K6Cd2O2(O2)3 (space group P3m1), (11-20) surface; ML-r2SCAN+rVV10; surface energy σ: 0.5 J/m2
P42/nmc HfO2(001) on F-43m InAs(110), fit 2; ML-r2SCAN+rVV10 (remark: this method failed a lab check); work of separation: 0.6 J/m2
a-B21Fe57Ni4W18; ML-DFT (r2SCAN) (remark: a learned potential made the glass); ρ: 10.3 g/cm³
Sc in the Rh matrix (T = 600 K); ML-DFT (r2SCAN); GB segregation free energy: -0.5 eV
Rb2NaCrO4 (space group P21), (101) surface; ML-DFT (r2SCAN); surface energy σ: 0.3 J/m2
melt-quenched amorphous B27P65W8; ML-DFT (r2SCAN) (remark: a learned potential made the glass); ρ: 4.7 g/cm³
Ce2 Mg1 O2 Se2 (space group P-1); ML-r2SCAN+U and HSE06; total (electronic + ionic) dielectric constant: 19
As5 B5 Cu4 Si6 (space group P-1), temperature: 300; ML-DFT (r2SCAN); r2SCAN-BTE orientationally averaged lattice thermal conductivity at room temperature in the isotopically pure limit: 2.6 W/(m K)
amorphous In70Ga18Ge12 oxide; ML-DFT (r2SCAN) (remark: a learned potential made the glass); static dielectric constant: 15
interface of β-In0.5Ga1.5O3 with β-Al1.25In0.5Ga0.25O3, pseudomorphic on β-In0.5Ga1.5O3(−201); an ML model of a dielectric-dependent hybrid+SOC (remark: this method failed a lab check); valence band offset (first layer relative to the second layer): 0.2 eV
vanadium diarsenide (space group C2/m); ML-DFT (r2SCAN); room-temperature resistivity: 54 uOhm cm
Cs1 Sc3 Te5 (space group C2/m); ML-DFT (r2SCAN); estimated VBM–CBM gap: 0.7 eV
tetragonal NbO2(100) on top of hexagonal CuAlO2(10-10); ML-r2SCAN+rVV10 (remark: this method failed a lab check); work of separation: 0.9 J/m2
YGa2 contact to AlGaN2(10-10); ML-DFT (r2SCAN); interfacial energy: 1.0 J/m2
HfSiO4/HfRu interface; ML-DFT (r2SCAN) (remark: a learned potential made the glass; this method failed a lab check); effective work function: 4.1 eV
rhombohedral KLaTe2(0001) on top of rhombohedral MgB9N(10-11); ML-r2SCAN+rVV10 (remark: this method failed a lab check); work of separation: 0.6 J/m2
Au2 Mo3 Sr2 Zn1 (space group Cm), (010) facet; ML-DFT (r2SCAN); WF: 3.3 eV
interface of Si0.125Ge0.875 with In0.0625Ga0.9375P0.6875Sb0.3125, pseudomorphic on Si(001); ML-HSE06+SOC (remark: this method failed a lab check); valence band offset (first layer relative to the second layer): 0.2 eV
Ge1 Nb2 O5 (space group Cmcm); ML-DFT (r2SCAN) (remark: without LO-TO splitting); highest phonon wavenumber at q = 0 (without LO–TO splitting): 772 cm⁻¹
Fe3Ni2N (space group P4132), (310) surface; ML-DFT-PBEsol; surface energy σ: 2.5 J/m2
interface of InAs0.8125Sb0.1875 with In0.3125Al0.6875As0.4375Sb0.5625, pseudomorphic on InAs0.6875P0.3125(001); ML-HSE06+SOC (remark: this method failed a lab check); conduction band offset (second layer relative to the first layer): 1.2 eV
antifluorite K2S(111) on top of cubic Rb2S(110), fit 2; ML-r2SCAN+rVV10 (remark: this method failed a lab check); work of separation: 0.3 J/m2
F6 In1 Ta1 (space group R-3), (10-10) facet, from the bulk band edges; ML-hybrid DFT (HSE06); valence band maximum below the vacuum level: 7.5 eV
Cs2 Ge1 Hg1 S4 (space group P-1); ML-r2SCAN+rVV10; formation energy: -0.9 eV atom⁻¹